| Crystal | Space group | Method | me* [m_e] |
|---|---|---|---|
| trigonal CsCaSbBr6 | P312, no. 149 | ML-r2SCAN+rVV10 | 1.58 |